Approximate values: calculated results with some random noise added.

Question: For F on O's site next to La on Al's site in α-Al2O3 (R-3c), what is the ε(-1/+1) − Ev in approximate r2SCAN? Answer: 5.59 eV.
The predicted ε(0/+1) − Ev for the complex formed by an In dopant on a Ga site and a N dopant on an O site in β-gallium oxide, using approximate PBE0, is about 2.21 eV.
The ε(-3/-1) − Ev that approximate r2SCAN assigns to the complex formed by a Si dopant on a Zr site and an Y dopant on a Zr site in monoclinic zirconia (P21/c, no. 14) (remark: some electrons of Si_Zr–Y_Zr(-3) may be the host's own) is about 4.6 eV.
Based on approximate PBE0, the ε(0/+1) − Ev for the complex formed by a Mg dopant on a B site and a Si dopant on a B site in h-boron nitride (P63/mmc, no. 194) is estimated at 1.1 eV.
With exchange and correlation described by approximate HSE06, the ε(-2/-1) − Ev for the complex formed by an As dopant on a N site and a Li dopant on a Ga site in α-gallium nitride (remark: As_N–Li_Ga can rearrange into a lower defect) is about 1.8 eV.
